Read every value below as a machine-learned estimate of what the stated method would give, not as a calculation or measurement. Some random noise has been added.

For a system consisting of the Se-on-O substitution next to the C-on-O substitution in bixbyite In2O3, the ML-estimated HSE06 neutral binding energy (referenced to the two isolated neutral defects, positive if pairing is favoured) is 0.97 eV.
If you need the pair binding strength (energy by which the neutral pair lies below its separate neutral constituents) for the first-neighbour pair formed by one C atom in an interstitial position and one F atom in place of a host N atom in BN (F-43m), ML-estimated HSE06 gives 2.55 eV.
As for the Sr-on-Ge substitution and Ru on the Ge sublattice side by side in SiGe, ordered as zinc blende (the real alloy is random), the neutral-pair binding energy (positive when the pair is more stable than its separate neutral parts) with ML-estimated HSE06 comes out at 1.0 eV.
The defect binding energy (pair and separate parts all uncharged, positive means bound) for a defect pair in SiGe, ordered as zinc blende (the real alloy is random) with Sr on the Ge sublattice next to the F_i defect, according to ML-estimated HSE06, is 2.0 eV.
The ML-estimated HSE06 value of the interstitial trapping energy (energy before capture minus energy after, neutral charge states throughout) for a single vanadium interstitial added to a vacancy whose nearest neighbours include two C in Ge (Fd-3m) is 5.05 eV.
